crystal & method & remark & hole barrier from the first layer into the second [eV] \\
\hline
In$_{0.25}$Al$_{0.6875}$Ga$_{0.0625}$As/In$_{0.5625}$Al$_{0.4375}$P heterojunction on GaAs(001) & ML-HSE06 + spin-orbit coupling & this method failed a lab check & 0.4 \\
InAs/ZnSe$_{0.0625}$Te$_{0.9375}$ heterojunction on In$_{0.75}$Al$_{0.25}$As(001) & ML-HSE06 + spin-orbit coupling & this method failed a lab check & 0.1 \\
Zn$_{0.1875}$Mg$_{0.8125}$Se/In$_{0.375}$Ga$_{0.625}$As heterojunction on InP(001) & ML-HSE06 + spin-orbit coupling & this method failed a lab check & -1.7 \\
Si$_{0.0625}$Ge$_{0.9375}$/Si$_{0.4375}$Ge$_{0.5}$Sn$_{0.0625}$ heterojunction on Si$_{0.5}$Ge$_{0.5}$(001) & ML-HSE06 + spin-orbit coupling & this method failed a lab check & 0.2 \\